Formula, Space group, Method, Remark, Maximum zone-center phonon frequency (no LO-TO splitting) [cm-1]
Ca(PCN)₂·2H₂O, Pnma, ML-r²SCAN+rVV10, without LO-TO splitting, 3421
Nd₆TiMo₉O₃₈, R-3m, ML-DFT-r2SCAN, without LO-TO splitting, 989
PbTiO₃ (lead titanate), Imm2, ML-DFT-r2SCAN, without LO-TO splitting, 742
K3As4OBr6F7, P1, ML-DFT-HSE06, without LO-TO splitting, 801
CaZn₂O₃, Imm2, ML-DFT-r2SCAN, without LO-TO splitting, 544
Cs9Li6N5, P2, ML-r²SCAN+rVV10, without LO-TO splitting, 827
BaSi₄O₉, Ama2, ML-PBEsol+U, without LO-TO splitting, 1150
RaMo3O10, P21/c, ML-DFT-r2SCAN, without LO-TO splitting, 981